## Ca3CdO4 [C2/m], (31-1) surface
ML-r2SCAN results
valence band maximum below the vacuum level: 4.37 eV

## Pd5Au4Sn [P4/m], (001) surface
ML-r2SCAN results
work function φ: 5.00 eV

## Sr4Al5(001) surface [Amm2]
ML-r2SCAN results
surface energy γ: 0.49 J/m2

## MgCN2(20-1) surface [C2]
ML-r²SCAN+rVV10 results
valence band maximum below the vacuum level: 5.59 eV

## bilayer CrSe2O5(OH)
ML-r²SCAN+rVV10 results
remark: this method failed a lab check
work of adhesion: 0.410 J/m2

## CrBF6 [P-1]
ML-r²SCAN+U and HSE06 results
static dielectric constant κ: 4.29

## glassy Al0.43Si0.33Sr0.24O1.545
ML-r2SCAN results
remark: a learned potential made the glass
estimated electronic gap counting tail states: 4.26 eV

## Pd(001) coating on N-terminated Ta2N(11−21) (ε-Fe2N type)
ML-r²SCAN+rVV10 results
remark: this method failed a lab check
interfacial work of separation: 3.17 J/m2

## single-layer Bi2Se3/As(0001) interface
ML-r²SCAN+rVV10 results
work of adhesion W_adh for rigid separation: 0.28 J/m2

## CsTa3S6(10-11) surface [P-62m]
ML-PBEsol results
work function φ: 4.14 eV

## Hf3O2 [R-3c]
ML-r2SCAN results
unscreened plasma frequency: 1.63 eV

## tetragonal PbTiO3(100) on top of ThOS(001)
ML-r²SCAN+rVV10 with HSE06 band edges results
band offset VBM(PbTiO3) − VBM(ThOS): 0.79 eV